Surrogate-model predictions

{"formula": "SiGe, ordered as zinc blende (the real alloy is random)", "case": "single As atom replacing Si and O occupying one Si site on neighbouring sites", "xc": "ML-HSE06", "binding energy for E_F pinned at mid-gap [eV]": 0.39}
{"formula": "baddeleyite-type HfO2", "case": "In_Hf-Y_Hf pair", "xc": "surrogate HSE06", "binding energy (positive if they attract) (In_Hf(0) + Y_Hf(0) → In_Hf–Y_Hf(0)) [eV]": 1.06}
{"formula": "α-quartz SiO2", "sg": "P3221", "case": "F interstitial paired with one O atom in an interstitial position at nearest-neighbour distance", "xc": "ML-estimated HSE06", "reaction energy gain for F_i(-1) + O_i(0) → F_i–O_i(-1) [eV]": 0.91}
{"formula": "hexagonal La2O3", "case": "Ga occupying one La site paired with an extra N atom between lattice sites at nearest-neighbour distance", "xc": "ML-predicted HSE06", "binding energy for Ga_La(0) + N_i(+5) → Ga_La–N_i(+5) [eV]": 1.44}
{"formula": "monoclinic Ga2O3", "case": "complex of the F_O substitutional defect and Se at a site normally held by O at nearest-neighbour separation", "xc": "estimated HSE06", "binding energy (positive if they attract) (F_O(+1) + Se_O(+4) → F_O–Se_O(+5)) [eV]": -0.98}
{"formula": "wurtzite ZnO", "case": "Mo_Zn substitutional defect and substitutional As on the Zn site on neighbouring sites", "xc": "ML-estimated HSE06", "pair binding energy at total charge +4 [eV]": -1.58}
{"formula": "Ge", "case": "interstitial vanadium atom next to In at a substitutional site", "xc": "ML-estimated HSE06", "binding energy (positive if they attract) (In_Ge(-1) + vanadium_i(+2) → In_Ge–vanadium_i(+1)) [eV]": 0.81}
{"formula": "zinc-blende ZnS", "case": "W on the Zn sublattice paired with Na at a site normally held by Zn at nearest-neighbour distance", "xc": "ML-estimated HSE06", "binding energy associated with Na_Zn(-1) + W_Zn(+2) → Na_Zn–W_Zn(+1) [eV]": 0.89}
{"formula": "alpha-SnO", "case": "Ge atom occupying a Sn site paired with a vacancy on the Sn site", "xc": "surrogate HSE06", "binding energy (positive if they attract) (Ge_Sn(0) + v_Sn(-2) + h⁺ → Ge_Sn–v_Sn(-1)) [eV]": 0.24}
{"formula": "monoclinic ZrO2", "case": "nearest-neighbour pair of a single Cr interstitial and interstitial Li", "xc": "estimated HSE06", "fixed-charge binding energy (q = +3) [eV]": -0.14}
{"formula": "BN", "sg": "F-43m", "case": "Ni on B's site next to O on N's site", "xc": "estimated HSE06", "binding energy evaluated at the conduction band's bottom [eV]": 3.07}
{"formula": "InGaZnO4", "sg": "P2/m", "case": "complex of the Li_Zn substitutional defect and substitutional Y on the Zn site at nearest-neighbour separation, an ordered alloy", "xc": "ML-HSE06", "binding energy (positive if they attract) (Fermi level at the valence band's top) [eV]": 0}